## CdS(0001)–PtGe₂ interface
ML-DFT-r2SCAN results
interface energy: 0.74 J/m2

## Au3In on AlN(0001)
ML-DFT-r2SCAN results
interface energy: 1.57 J/m2

## InGaP₂(001)–LaNi₃ interface
ML-DFT-r2SCAN results
interface energy: -1.59 J/m2

## Ta2AlC on Si(001)
ML-DFT-r2SCAN results
interface energy: 0.84 J/m2

## InGaP₂(001)–Sc₃In interface
ML-DFT-r2SCAN results
interface energy: -1.80 J/m2

## RuGa on AlGaN2(10-10)
ML-DFT-r2SCAN results
interface energy: 1.88 J/m2

## InAlP₂(001)–Zr₅Ge₃ interface
ML-DFT-r2SCAN results
interface energy: -0.17 J/m2

## Ti3Cu4 on ZnO(10-10)
ML-DFT-r2SCAN results
interface energy: -2.12 J/m2

## diamond(001)–W interface
ML-DFT-r2SCAN results
interface energy: 4.42 J/m2

## AlN(101̄0)–Hf₃Ge₂ interface
ML-DFT-r2SCAN results
interface energy: 2.00 J/m2

## AlP(110)–ZrAg interface
ML-DFT-r2SCAN results
interface energy: -0.02 J/m2

## AlGaAs₂(110)–Y interface
ML-DFT-r2SCAN results
interface energy: -2.97 J/m2

## InAlP₂(001)–TaPd₃ interface
ML-DFT-r2SCAN results
interface energy: 0.49 J/m2

## ZnO(0001̄)–HfSi₂ interface
ML-DFT-r2SCAN results
interface energy: -3.13 J/m2

## AlP(001)–Mo₃Os interface
ML-DFT-r2SCAN results
interface energy: 1.36 J/m2

## H-terminated diamond(110)–Al interface
ML-DFT-r2SCAN results
interface energy: 0.22 J/m2

## Si(001)–AuGa₂ interface, with interfacial Ga
ML-DFT-r2SCAN results
interface energy: 0.73 J/m2

## InAs(001)–SrSi interface
ML-DFT-r2SCAN results
interface energy: -0.70 J/m2

## OsO2 on AlN(000-1)
ML-DFT-r2SCAN results
interface energy: -3.15 J/m2

## Ta on SiGe(110)
ML-DFT-r2SCAN results
interface energy: 0.37 J/m2

## ZnO(101̄0)–PtGe₂ interface
ML-DFT-r2SCAN results
interface energy: 1.05 J/m2

## CdS(0001̄)–Cr₃Ge interface
ML-DFT-r2SCAN results
interface energy: 1.24 J/m2

## diamond(110)–V₂AlC interface
ML-DFT-r2SCAN results
interface energy: 2.45 J/m2

## BeTe(001)–Ta₅B₆ interface
ML-DFT-r2SCAN results
interface energy: 1.99 J/m2

## O-terminated diamond(110)–ScP interface
ML-DFT-r2SCAN results
interface energy: -2.40 J/m2

## O-terminated diamond(110)–IrSn interface
ML-DFT-r2SCAN results
interface energy: 1.71 J/m2

## InGaP₂(110)–TaPd₃ interface
ML-DFT-r2SCAN results
interface energy: 0.49 J/m2

## InAlP₂(110)–HfSi interface
ML-DFT-r2SCAN results
interface energy: 0.80 J/m2

## ZnO(0001)–ZrPd₃ interface
ML-DFT-r2SCAN results
interface energy: -0.11 J/m2

## c-BN(001)–RuO₂ interface
ML-DFT-r2SCAN results
interface energy: -1.60 J/m2

## NiGe on In2AsP(110)
ML-DFT-r2SCAN results
interface energy: 0.97 J/m2

## c-BN(110)–TiNi₂Ga interface
ML-DFT-r2SCAN results
interface energy: 3.41 J/m2